Task: estimate the ML-HSE06 result for tetragonal potassium manganese indium bromide (K4Mn4InBr13) in I4/mmm.
Answer: ε∞ 3.4